Machine-learning estimates, not calculations

According to surrogate r2SCAN+rVV10, TiCoSb(110) (F-43m) covered by LiF(100) (Fm-3m) has an interface separation energy of 0.47 J/m².